# Output of a DFT surrogate for possibly hypothetical materials (not calculations)

BaAu6Sb4 (P-6) by ML-DFT-r2SCAN => Drude plasma energy ħΩ_p 3.47 eV
orthorhombic Ga3Fe4Y (Pmn2_1, orthorhombic) by ML-DFT-r2SCAN => Drude plasma energy ħΩ_p 2.96 eV
monoclinic Ag2IrMg8 (C2/m, monoclinic) by ML-DFT-r2SCAN => Drude plasma energy ħΩ_p 5.46 eV
orthorhombic GdB4Pd2AuC (Pmma, orthorhombic) by ML-DFT-r2SCAN => Drude plasma energy ħΩ_p 3.83 eV
orthorhombic AgAl3Ba16 (Fdd2, orthorhombic) by ML-r²SCAN, from the Fermi surface => average plasma frequency ωp 0.91 eV
Pd5Au5Pt2 (I4/mmm) by ML-DFT-r2SCAN => Drude plasma energy ħΩ_p 5.38 eV
monoclinic TaCrFe2Si8Au2 (C2/m, monoclinic) by ML-DFT-r2SCAN => r2SCAN plasma frequency 2.10 eV
trigonal Sn3Zr2Sc3 (P-3m1, trigonal) by ML-DFT-r2SCAN => Drude plasma energy ħΩ_p 2.18 eV
trigonal Cu2CoBeLa2Si2 (P3m1, trigonal) by ML-DFT-r2SCAN => Drude plasma energy ħΩ_p 3.01 eV
rhombohedral Fe18Ge3IrRh2 (R3m, rhombohedral) by ML-DFT-r2SCAN => Drude plasma energy ħΩ_p 3.92 eV
ScMgIn2 (Cmcm) by ML-DFT-r2SCAN => Drude plasma energy ħΩ_p 4.11 eV
tetragonal YLa2O4 (P-42_1m, tetragonal) by ML-DFT-r2SCAN => Drude plasma energy ħΩ_p 1.65 eV
monoclinic PdCoIr6 (C2/m, monoclinic) by ML-DFT-r2SCAN => Drude plasma energy ħΩ_p 4.19 eV
trigonal Sr3CsRb4F12 (P3, trigonal) by ML-DFT-r2SCAN => Drude plasma energy ħΩ_p 0.27 eV
tetragonal PuSbTe (P4/nmm, tetragonal) by ML-r²SCAN+rVV10 => Drude plasma energy ħΩ_p 2.80 eV
orthorhombic Ag3Si (Pmm2, orthorhombic) by ML-DFT-r2SCAN => Drude plasma energy ħΩ_p 6.63 eV
orthorhombic Ga2SnBa (Cmcm, orthorhombic) by ML-DFT-r2SCAN => Drude plasma energy ħΩ_p 3.91 eV
orthorhombic Ni3Sc4Si (Pmm2, orthorhombic) by ML-DFT-r2SCAN => Drude plasma energy ħΩ_p 3.20 eV
tetragonal GaSnPt2Sr (P4/nmm, tetragonal) by ML-DFT-r2SCAN => Drude plasma energy ħΩ_p 4.71 eV
HfTa4C4 (I4/m) by ML-DFT-r2SCAN => Drude plasma energy ħΩ_p 4.30 eV
tetragonal NiMn2Zr3 (P4/mmm, tetragonal) by ML-DFT-r2SCAN => Drude plasma energy ħΩ_p 3.90 eV
monoclinic Rh4Ni7Co8Fe2 (C2/m, monoclinic) by ML-DFT-r2SCAN => Drude plasma energy ħΩ_p 4.85 eV
hexagonal Ru2SiP (P6_3/mmc, hexagonal) by ML-DFT-r2SCAN => Drude plasma energy ħΩ_p 4.84 eV
tetragonal Ga3AgBa (I4mm, tetragonal) by ML-DFT-r2SCAN => Drude plasma energy ħΩ_p 5.28 eV